Learned estimates of DFT results for real and hypothetical materials (not first-principles results)

monoclinic CaAg2HfO4 (space group #15)
functional: ML-r2SCAN
mean electron mass: 0.7 m_e

Sn0.57Bi0.43O1.78 glass
functional: ML-r2SCAN
remark: a learned potential made the glass
static dielectric constant: 20

Li7Ge2B3O12 (space group P-4)
functional: ML-r2SCANh
electronic permittivity: 2.8

Li9Fe4MoH6O15 (space group C2221)
functional: ML-r2SCAN+U
remark: without LO-TO splitting
top optical phonon: 3036 cm-1